Estimates for ideal, clean interfaces

Calculations on Ta₂Ni(211) [I4/mcm] on top of Co₂FeAl(100) [Fm3̄m] with surrogate r2SCAN+rVV10 yield an ideal work of separation of 5.55 J m-2. Calculations on HfSe₃(001) [P2₁/m] on top of ZnPdF₆(0001) [R3̄] with surrogate r2SCAN+rVV10 yield an ideal work of separation of 0.36 J m-2. Calculations on PbF₂(110) [Fm3̄m] on top of Sr₂SnS₄(010) [Ama2] with surrogate r2SCAN+rVV10 yield an ideal work of separation of 0.77 J m-2. Calculations on V₈N(100) [P4₂/mnm] on top of LiAlGe(110) [F4̄3m] with surrogate r2SCAN+rVV10 (remark: this method failed a lab check: work of separation) yield an ideal work of separation of 3.37 J m-2. With surrogate r2SCAN+rVV10, we obtain for Imm2 Cu2SnTe3(010) on I4/mmm Ba2ZrO4(110) (remark: this method failed a lab check: work of separation) an ideal work of separation of 0.58 J m-2. Calculations on Au(110) [Fm3̄m] on top of Cu₂ZnSiTe₄(110) [I4̄2m] with surrogate r2SCAN+rVV10 (remark: this method failed a lab check: work of separation) yield an ideal work of separation of 1.1 J m-2. With surrogate r2SCAN+rVV10, we obtain for HoMg(110) [Pm3̄m] on top of SiO₂(101̄0) [P3₂21] (remark: this method failed a lab check: work of separation) an ideal work of separation of 3.4 J m-2. Calculations on ScSb(100) [Fm3̄m] on top of PdP₂O₆(010) [Pmna] with surrogate r2SCAN+rVV10 (remark: this method failed a lab check: work of separation) yield an ideal work of separation of 1.11 J m-2. With surrogate r2SCAN+rVV10, we obtain for Ca₂SnO₄(101) [Pbam] on top of K₂Se(110) [Fm3̄m] an ideal work of separation of 0.68 J m-2. Calculations on NbRh₃(110) [Pm3̄m] on top of AgI(100) [F4̄3m] with surrogate r2SCAN+rVV10 (remark: this method failed a lab check: work of separation) yield an ideal work of separation of 1.73 J m-2. Calculations on NbAs(101) [I4₁md] on top of ZrSiO₄(100) [I4₁/amd] with surrogate r2SCAN+rVV10 (remark: this method failed a lab check: work of separation) yield an ideal work of separation of 1.37 J m-2. With surrogate r2SCAN+rVV10, we obtain for PrCd(111) [Pm3̄m] on top of Li(111) [Im3̄m] an ideal work of separation of 1.23 J m-2.